Machine-learning estimates, not calculations

## monoclinic hafnium oxide in P21/c, lithium interstitial paired with molybdenum substituting for hafnium
ML-estimated HSE06 hybrid DFT results
remark: shallow levels aren't counted
(2-/0) CTL above the VBM: 5.19 eV

## α-Al2O3 in R-3c, P on Al's site next to interstitial Cr
ML-estimated HSE06 hybrid DFT results
pair binding energy (positive means attraction) for (P(Al)-Cr(i))′′′ from P(Al)′′ + Cr(i)′: 2.73 eV

## 4H-silicon carbide, zinc substituting for silicon paired with magnesium substituting for carbon
ML-predicted HSE06 hybrid DFT results
pair binding energy (positive means attraction) for neutral defects: 3.52 eV

## wurtzite gallium nitride, oxygen substituting for nitrogen paired with hafnium substituting for gallium
ML-estimated HSE06 hybrid DFT results
remark: shallow levels aren't counted
(0/2+) CTL above the VBM: 3.06 eV

## diamond cubic silicon in Fd-3m, manganese interstitial paired with the hydrogen interstitial
surrogate HSE06 hybrid DFT results
pair binding energy (positive means attraction) for (H(i)-Mn(i))^× from H(i)′ + Mn(i)^•: 1.9 eV